Compound	Space group	System	Method	Remark	Result
PbAs$_{2}$O$_{4}$	P2$_{1}$/c	lead-on-arsenic antisite	ML-hybrid DFT (HSE06)	further charges may be stable	(0/−1) defect level above the top of the valence band 1.15 eV
In0.5Ga0.5As0.5625Sb0.4375/Al0.125Ga0.875Sb on GaSb(001)	-	-	ML-HSE06 + SOC	this method failed a lab check	CBO (second layer relative to the first layer) 0.64 eV
AcBO$_{3}$	Pnma	zinc interstitial, in the growth environment that most promotes this defect	ML-r2SCAN with HSE06 band edges	further charges may be stable	formation energy (E$_{F}$ = E$_{g}$/2) 2.71 eV
Pt$_{8}$Cu$_{2}$In	I4/mmm	-	ML-DFT (r2SCAN)	-	ħω_p 3.98 eV
RbTl$_{5}$ZnI$_{3}$Cl$_{5}$	P1	-	ML-r2SCAN+rVV10	-	electron band mass 0.83 m_0
Ba$_{2}$FeCr$_{3}$O$_{7}$	Pmmm	temperature: 300 K	ML-r2SCAN+U	-	lattice thermal conductivity κ$_{l}$ in the absence of isotopic disorder 6.5 W m⁻¹ K⁻¹
Ti$_{2}$Al$_{8}$HgB$_{18}$	P4/nmm	-	ML-DFT (r2SCAN)	-	bulk modulus K 175 GPa
ML PbI$_{2}$ in contact with Cu(100)	-	-	ML-r2SCAN+rVV10	-	work per unit area to rigidly separate the interface 0.48 J/m²
Ca3CrSnO13	P63	-	ML-hybrid DFT (HSE06)	-	predicted E$_{gap}$ 3.14 eV
ScPdSb(110) (F$\bar{4}$3m)/Ga$_{2}$O$_{3}$(100) (C2/m) heterostructure	-	-	ML-r2SCAN+rVV10 with HSE06 band edges	-	VBO (film relative to the substrate) 4.07 eV
Ca$_{2}$BeSn$_{3}$Ge$_{2}$WO$_{13}$	P$\bar{1}$	-	ML-DFT (r2SCAN)	-	shear modulus G 32.6 GPa
CrIrSi$_{2}$	P2$_{1}$	-	ML-DFT (r2SCAN)	-	predicted E$_{gap}$ 0.00 eV
In7Te7Pd4	P4/n	(001) surface	an ML model of the study of adsorption in HSE06+D4 (starting from r2SCAN's structures)	-	adsorption energy of fluorine from HSE06 with the D4 dispersion correction -0.20 eV
film of CoAl(110) on rutile-structured TiO$_{2}$(100)	-	-	ML-r2SCAN+rVV10 with HSE06 band edges	-	n-SBH 0.34 eV
YbCu4P2	P42/mnm	-	ML-DFT (r2SCAN)	-	shear modulus G 62 GPa
C16I6CoN10	P21/c	-	ML-r2SCAN+rVV10	-	valence-band hole effective mass 6.9 m_0
Y2ZrGeTe6	P63	-	ML-hybrid DFT (HSE06)	-	electronic part of the relative permittivity (ε$_{el}$) 11.8
bilayer NbCoTe$_{2}$	-	-	ML-r2SCAN+rVV10	this method failed a lab check	reversible work of separation per unit interface area 0.372 J/m²
BiFeO$_{3}$(11$\bar{2}$0) (R3c)/MoTe$_{2}$(0001) (P6$_{3}$/mmc) heterostructure	-	-	ML-r2SCAN+rVV10 with HSE06 band edges	-	VBO (film relative to the substrate) -1.72 eV
VPd2 on Si(111)	-	-	ML-r2SCAN with HSE06 band edges	this method failed a lab check	n-SBH 0.62 eV
ScFe3B2	P6/mmm	neutral B vacancy, B-rich	ML-DFT (r2SCAN)	-	E$_{form}$ 1.88 eV
ZnIn$_{2}$O$_{4}$	Fd$\bar{3}$m	-	ML-hybrid DFT (HSE06)	-	electronic part of the relative permittivity (ε$_{el}$) 3.87
ML WSe$_{2}$ with an amorphous Hf$_{x}$Zr$_{1-x}$O$_{2}$ (x = 0.9) overlayer	-	-	ML-r2SCAN with hybrid band edges	a learned potential made the glass; this method failed a lab check	ΔE$_{c}$ (insulator relative to the semiconductor) 1.48 eV
junction between ZnSe and GaP on GaAs(001)	-	-	ML-HSE06 + SOC	this method failed a lab check	CBO (second layer relative to the first layer) -0.06 eV